Predictions of a model fitted to DFT for known or invented materials (not simulated directly).

We ran ML-r2SCAN shifted to the HSE06 gap on rhombohedral BeSi$_{2}$S in R3m and found that its refractive index at a wavelength of 589 nm is 3.1.